Rough figures, taken from calculations and perturbed at random

{"compound": "monoclinic HfO2", "system": "Nb_Hf-S_O pair", "method": "approximate HSE06", "remark": "a level of Nb_Hf–S_O may be missing", "transition level above valence band (+5/+3) [eV]": 1.21}